Machine-learning estimates, not calculations

Crystal & Theory & Remark & Work of separation [J/m²] \\
\hline
Ag2BaSnS4 (100) covered by LaH2 (111) & ML-predicted r²SCAN+rVV10 & this method failed a lab check: work of separation & 1.7 \\
MgB9N (0001) covered by Ti3AlC2 (0001) & ML-predicted r²SCAN+rVV10 & this method failed a lab check: work of separation & 3.5 \\
Dy (10-11) covered by YbSi2 (11-20) & ML-predicted r²SCAN+rVV10 & - & 2.2 \\
Tc (0001) covered by Cr (110) & ML-predicted r²SCAN+rVV10 & - & 5.2 \\
LaPt2 (111) covered by TiSb2 (110) & ML-predicted r²SCAN+rVV10 & - & 2.9 \\
Fe3Al2Si3 (001) covered by YbIn (100) & ML-predicted r²SCAN+rVV10 & this method failed a lab check: work of separation & 2.7 \\
P-3m1 HfTe2(0001) on Pnnm CrB4(001) & ML-predicted r²SCAN+rVV10 & - & 1 \\
Zn2PN3 (100) covered by Mo5Si3 (101) & ML-predicted r²SCAN+rVV10 & this method failed a lab check: work of separation & 2.3 \\